Please note that all values here are machine-learned estimates of the indicated method's results, not actual calculations or measurements. Some random noise has been added.

The value we adopt for the ML-predicted r2SCAN energy of segregation (dopant at the optimal interface site minus dopant in the semiconductor) of Ru at an interstitial site sitting between the Ni film and the SiGe(110) surface (remark: an idealized interface) is -2.3 eV.
Estimated association energy (energy released on pairing, with all species neutral) for monolayer WSe2 containing a single Sb atom replacing Se and substitutional Cl on the Se site as nearest neighbours (ML-predicted HSE06): 1.6 eV.
The ML-predicted HSE06 data give the pairing energy (isolated neutral defects minus neutral pair, positive if bound) for a single Fe interstitial paired with one vanadium atom in place of a host Ge atom at nearest-neighbour distance in germanium as 1.81 eV.
Our ML-predicted HSE06 estimate of the defect-pair binding energy for Br substituting for O in the first coordination shell of the Co-on-Sc substitution in bixbyite Sc2O3 (remark: all defects neutral) is about 1.4 eV.
Within ML-predicted HSE06, the pairwise binding energy for the defect formed when a monovacancy captures a single Fe interstitial in silicon (remark: all defects neutral) comes to 3.4 eV.
The defect binding energy (pair and separate parts all uncharged, positive means bound) that ML-predicted HSE06 assigns to the nearest-neighbour configuration of Se on the O sublattice and Al at an interstitial site in La2O3 (P-3m1) is -0.64 eV.
Modelling the nearest-neighbour pair of an extra W atom on the monolayer and the Sb-on-S substitution in monolayer WS2 (remark: all defects neutral) with ML-predicted HSE06, one finds that the binding energy is about 1.8 eV.
